Estimates for ideal, clean interfaces

We ran ML-r2SCAN+rVV10 on FePd(001) deposited on NbB(111) and found that its work of separation is 4.72 J/m².

We ran ML-r2SCAN+rVV10 on SrMg(111) deposited on rhombohedral LaAlO₃(0001) (remark: this method failed a lab check: work of separation) and found that its work of separation is 1.02 J/m².

When Ni₂Si(100) deposited on Nd₂O₃(011̄1) is calculated with ML-r2SCAN+rVV10 (remark: this method failed a lab check: work of separation), the work of separation is 1.96 J/m².

We ran ML-r2SCAN+rVV10 on TbZn(110) deposited on NdCuS₂(001) (remark: this method failed a lab check: work of separation) and found that its work of separation is 1.73 J/m².

When ZrCoBi(110) deposited on MoSe₂(0001) is calculated with ML-r2SCAN+rVV10, the work of separation is 0.59 J/m².

When TiTc(110) deposited on Os(101̄1) is calculated with ML-r2SCAN+rVV10, the work of separation is 6.13 J/m².

We ran ML-r2SCAN+rVV10 on P4mm PbTiO3(100) on P4/nmm ThOS(001) and found that its work of separation is 1.04 J/m².

When Fe(110) deposited on CaZn₂P₂(101̄1) is calculated with ML-r2SCAN+rVV10 (remark: this method failed a lab check: work of separation), the work of separation is 2.24 J/m².